Machine-learning estimates, not calculations

A complex of an extra, interstitial N atom and a Na_i interstitial in 4H-SiC (P63mc) was studied in ML-HSE06, where its association energy for N_i(-1) + Na_i(+1) → N_i–Na_i(0) equals 1.36 eV.